Estimates from a network trained on simulations (not simulated directly).

Compound; Functional; Remark; Formation energy relative to the pure elements [eV per atom]
amorphous Zr65Ba20As15 oxide; ML-r²SCAN+rVV10; a learned potential made the glass; -3.30
amorphous Mo77H23 (density 2.341 g/cm³); ML-r²SCAN+rVV10; a learned potential made the glass; 0.35
amorphous Al2O3-Bi2O3 (29 mol% Bi2O3, balance Al2O3); ML-r²SCAN+rVV10; a learned potential made the glass; -2.67
amorphous Al2O3-TiO2-Ta2O5 (molar ratio 35.9:59.2:4.9); ML-r²SCAN+rVV10; a learned potential made the glass; -3.24
amorphous Sc2O3-HfO2 (molar ratio 41.8:58.2); ML-r²SCAN+rVV10; a learned potential made the glass; -3.76
amorphous Mo42W45B9P4; ML-r2SCAN meta-GGA; a learned potential made the glass; 0.24
amorphous Fe67Ni27B6; ML-r2SCAN meta-GGA; a learned potential made the glass; 0.07
amorphous Ag33Sb27Te24Se16; ML-r²SCAN+rVV10; a learned potential made the glass; -0.01
amorphous Al71Si29 oxynitride with 52% N; ML-r²SCAN+rVV10; a learned potential made the glass; -2.11
amorphous Ta2O5-TiO2-HfO2 (molar ratio 25.8:45.3:28.9); ML-r²SCAN+rVV10; a learned potential made the glass; -3.26
amorphous Si0.11C0.7N0.13H0.06 (density 2.370 g/cm³); ML-r²SCAN+rVV10; a learned potential made the glass; 0.23
amorphous Si67Zr21Al12; ML-r2SCAN meta-GGA; a learned potential made the glass; -0.12
amorphous Si54Ni46 (density 2.267 g/cm³); ML-r²SCAN+rVV10; a learned potential made the glass; -0.10
amorphous Se42Si35As23; ML-r²SCAN+rVV10; a learned potential made the glass; -0.20
amorphous HfO2-GeO2-In2O3 (molar ratio 67.4:27.4:5.3); ML-r²SCAN+rVV10; a learned potential made the glass; -3.02
amorphous N49Si33Sr18 oxide; ML-r²SCAN+rVV10; a learned potential made the glass; -2.19